Q: What does ML-HSE06 with spin–orbit coupling give for the InAlAs (50% In)/GaAsSb (75% Sb) heterojunction, strained to Al0.1875Ga0.8125Sb (110) (remark: this method failed a lab check)?
A: The band offset CBM(second layer) − CBM(first layer) is 0.1 eV.

Q: What does ML-HSE06 with spin–orbit coupling give for the HgMgS (31.25% Hg)/GaAsSb (31.25% Sb) heterojunction, strained to GaSb (110) (remark: this method failed a lab check)?
A: The band offset CBM(second layer) − CBM(first layer) is -0.2 eV.

Task: estimate the ML-HSE06 with spin–orbit coupling result for the GaAs/ZnS0.25Se0.5625Te0.1875 heterojunction, strained to Ge (110) (remark: this method failed a lab check).
Answer: band offset CBM(second layer) − CBM(first layer) 0.1 eV

Task: estimate the ML-HSE06 with spin–orbit coupling result for In0.3125Ga0.6875As/AlAs on In0.5Ga0.5As(001) (remark: this method failed a lab check).
Answer: band offset CBM(second layer) − CBM(first layer) 0.6 eV

Task: estimate the ML-HSE06 with spin–orbit coupling result for In0.8125Al0.1875P/AlAs0.25Sb0.75 on Ge(110) (remark: this method failed a lab check).
Answer: band offset CBM(second layer) − CBM(first layer) -0.2 eV

Q: What does ML-HSE06 with spin–orbit coupling give for the GaAs/GaAsP (43.75% P) heterojunction, strained to Hg0.25Mg0.75S (110) (remark: this method failed a lab check)?
A: The band offset CBM(second layer) − CBM(first layer) is 0.2 eV.

Task: estimate the ML-HSE06 with spin–orbit coupling result for the In0.4375Ga0.5625As0.25P0.75/Al0.5Ga0.5As0.5Sb0.5 heterojunction, strained to GaSb (001) (remark: this method failed a lab check).
Answer: band offset CBM(second layer) − CBM(first layer) 0.6 eV

Q: What does ML-HSE06 with spin–orbit coupling give for the ZnTe/HgMgTe (56.25% Hg) heterojunction, strained to GaSb (110) (remark: this method failed a lab check)?
A: The band offset CBM(second layer) − CBM(first layer) is -0.8 eV.

Task: estimate the ML-HSE06 with spin–orbit coupling result for GaAs0.4375Sb0.5625/In0.25Ga0.75As0.25Sb0.75 on In0.75Al0.25As(001) (remark: this method failed a lab check).
Answer: band offset CBM(second layer) − CBM(first layer) 0.0 eV

Q: What does ML-HSE06 with spin–orbit coupling give for the AlGaAs (18.75% Al)/Ge heterojunction, strained to In0.125Ga0.875As (001) (remark: this method failed a lab check)?
A: The band offset CBM(second layer) − CBM(first layer) is -0.1 eV.

Task: estimate the ML-HSE06 with spin–orbit coupling result for the AlAs/AlGaP (68.75% Al) heterojunction, strained to GaAs0.625Sb0.375 (001) (remark: this method failed a lab check).
Answer: band offset CBM(second layer) − CBM(first layer) -0.3 eV

Q: What does ML-HSE06 with spin–orbit coupling give for the GaSb/In0.1875Al0.8125As0.5625P0.4375 heterojunction, strained to GaSb (110) (remark: this method failed a lab check)?
A: The band offset CBM(second layer) − CBM(first layer) is -0.3 eV.

Task: estimate the ML-HSE06 with spin–orbit coupling result for the AlGaAs (37.5% Al)/GaPSb (31.25% Sb) heterojunction, strained to GaAs (001) (remark: this method failed a lab check).
Answer: band offset CBM(second layer) − CBM(first layer) 0.0 eV

Q: What does ML-HSE06 with spin–orbit coupling give for In0.5Al0.5As0.5625Sb0.4375/In0.3125Ga0.6875As on In0.25Al0.75As(001) (remark: this method failed a lab check)?
A: The band offset CBM(second layer) − CBM(first layer) is -0.6 eV.

Q: What does ML-HSE06 with spin–orbit coupling give for the In0.1875Al0.25Ga0.5625N/AlGaN (12.5% Al) heterojunction, strained to GaN (0001) (remark: this method failed a lab check)?
A: The band offset CBM(second layer) − CBM(first layer) is 0.4 eV.

Q: What does ML-HSE06 with spin–orbit coupling give for the InP/HgCdS (62.5% Hg) heterojunction, strained to AlAs0.875Sb0.125 (001) (remark: this method failed a lab check)?
A: The band offset CBM(second layer) − CBM(first layer) is -0.9 eV.

Task: estimate the ML-HSE06 with spin–orbit coupling result for the GaAs/In0.25Al0.125Ga0.625As0.5P0.5 heterojunction, strained to GaAs (001) (remark: this method failed a lab check).
Answer: band offset CBM(second layer) − CBM(first layer) 0.2 eV

Task: estimate the ML-HSE06 with spin–orbit coupling result for the CdMgS (6.25% Cd)/SiGe (43.75% Ge) heterojunction, strained to Al0.5625Ga0.4375As (110) (remark: this method failed a lab check).
Answer: band offset CBM(second layer) − CBM(first layer) -0.5 eV

Q: What does ML-HSE06 with spin–orbit coupling give for GaSb/Zn0.1875Cd0.8125Se0.375Te0.625 on In0.875Al0.125As(001) (remark: this method failed a lab check)?
A: The band offset CBM(second layer) − CBM(first layer) is -0.3 eV.

Task: estimate the ML-HSE06 with spin–orbit coupling result for the Al0.5625Ga0.4375As0.625P0.0625Sb0.3125/Hg0.125Mg0.875S0.125Se0.875 heterojunction, strained to Hg0.4375Cd0.5625S (110) (remark: this method failed a lab check).
Answer: band offset CBM(second layer) − CBM(first layer) -0.3 eV

Task: estimate the ML-HSE06 with spin–orbit coupling result for the GaAsP (50% P)/InAlP (25% In) heterojunction, strained to GaP (001) (remark: this method failed a lab check).
Answer: band offset CBM(second layer) − CBM(first layer) -0.5 eV

Q: What does ML-HSE06 with spin–orbit coupling give for the InAs0.1875P0.4375Sb0.375/In0.6875Al0.0625Ga0.25As0.75Sb0.25 heterojunction, strained to GaSb (001) (remark: this method failed a lab check)?
A: The band offset CBM(second layer) − CBM(first layer) is -0.2 eV.

Q: What does ML-HSE06 with spin–orbit coupling give for the SiGe (50% Ge)/Si0.5Ge0.40625Sn0.09375 heterojunction, strained to Si0.5Ge0.5 (110) (remark: this method failed a lab check)?
A: The band offset CBM(second layer) − CBM(first layer) is -0.1 eV.

Task: estimate the ML-HSE06 with spin–orbit coupling result for the GaN/InGaN (6.25% In) heterojunction, strained to AlN (0001) (remark: this method failed a lab check).
Answer: band offset CBM(second layer) − CBM(first layer) -0.2 eV

Task: estimate the ML-HSE06 with spin–orbit coupling result for the AlAsP (75% P)/In0.4375Ga0.5625As0.1875P0.8125 heterojunction, strained to AlAs0.8125P0.1875 (001) (remark: this method failed a lab check).
Answer: band offset CBM(second layer) − CBM(first layer) 0.3 eV

Task: estimate the ML-HSE06 with spin–orbit coupling result for Zn0.625Cd0.375S0.8125Se0.1875/In0.75Al0.25P on InP(001) (remark: this method failed a lab check).
Answer: band offset CBM(second layer) − CBM(first layer) 0.2 eV

Task: estimate the ML-HSE06 with spin–orbit coupling result for In0.75Ga0.25As0.6875P0.3125/In0.125Al0.875As on In0.47Al0.53As(001) (remark: this method failed a lab check).
Answer: band offset CBM(second layer) − CBM(first layer) 0.7 eV

Task: estimate the ML-HSE06 with spin–orbit coupling result for the GaAsSb (50% Sb)/In0.75Al0.25As0.4375P0.5625 heterojunction, strained to GaAs (110) (remark: this method failed a lab check).
Answer: band offset CBM(second layer) − CBM(first layer) -0.1 eV

Q: What does ML-HSE06 with spin–orbit coupling give for the AlAsP (31.25% P)/GaAsP (68.75% P) heterojunction, strained to In0.5625Ga0.4375P (110) (remark: this method failed a lab check)?
A: The band offset CBM(second layer) − CBM(first layer) is 0.1 eV.

Task: estimate the ML-HSE06 with spin–orbit coupling result for the GaAsSb (12.5% Sb)/InGaP (25% In) heterojunction, strained to InP (001) (remark: this method failed a lab check).
Answer: band offset CBM(second layer) − CBM(first layer) 0.3 eV

Task: estimate the ML-HSE06 with spin–orbit coupling result for AlN/In0.0625Al0.0625Ga0.875N on GaN(0001) (remark: this method failed a lab check).
Answer: band offset CBM(second layer) − CBM(first layer) -1.5 eV

Task: estimate the ML-HSE06 with spin–orbit coupling result for the ZnSe/AlGaAs (87.5% Al) heterojunction, strained to GaAs (110) (remark: this method failed a lab check).
Answer: band offset CBM(second layer) − CBM(first layer) 0.2 eV